Estimates, from a fitted model

For each compound: ML-estimated ion-clamped dielectric constant; ML-estimated thermal conductivity [W m⁻¹ K⁻¹]; ML-estimated energy gap [eV]; ML-estimated bulk modulus [gigapascals]
Os₂Pb₃O₇ (osmium lead oxide): 9.6, 2.11, 0.52, 110
Br₃Eu: 4.34, 1.14, 2.4, 23.8
aluminium monoselenide: 6.3, 14.3, 2.3, 30.1
MnF₁.₈₈Br₀.₁₂: 2.31, 2.97, 8.5, 82
Ba₂MnAg₂RuS₇: 6.9, 0.78, 1.0, 48.4
ScBr3: 3.78, 1.70, 4.0, 15.5
Sc₂NiTe₄ (scandium nickel telluride): 13.7, 1.44, 0.26, 48.6
Cd₀.₉₇Hg₀.₀₃Te (cadmium mercury telluride): 7.3, 2.87, 1.3, 40.7
Bi(AlO₂)₃: 3.53, 4.08, 3.8, 105
Cu₂As₂Pt₂Se₇: 15.8, 1.18, 0.8, 46.8
MgSn₀.₁Si₀.₉P₂: 7.7, 11.9, 2.2, 79
BiCsS₂Sb₆Se₉: 13.5, 0.489, 1.0, 29.7
Lu₂Na₃Ta₂SbS₁₂: 6.2, 0.86, 1.7, 40.4
RbV(MoO4)2: 3.47, 2.14, 1.6, 23.4
Ni₂Ag₂.₅₅Tl₀.₄₅O₄ (nickel silver thallium oxide): 6.5, 3.69, 1.2, 129
Tb₀.₉Ho₀.₁MnO₃ (terbium holmium manganese oxide): 5.3, 2.48, 1.3, 171